Estimates for ideal, clean interfaces

[ML-predicted r2SCAN+rVV10] Ce (111)–LaGaO3 (010) interface (remark: this method failed a lab check: a work of adhesion's change between two substrates): work of separation W_sep = 3.9 J m⁻²
[ML-predicted r2SCAN+rVV10] Al3Sc (111)–N-terminated Ta2N (11−21) interface (remark: this method has passed no lab check, and failed one on pairs that react): work of separation W_sep = 2.4 J m⁻²
[ML-predicted r2SCAN+rVV10] orthorhombic CsS (011)/hexagonal CaP (10-10): work of separation W_sep = 0.5 J m⁻²
[ML-predicted r2SCAN+rVV10] trigonal MgI2 (0001)/trigonal CaMg2Sb2 (0001): work of separation W_sep = 0.2 J m⁻²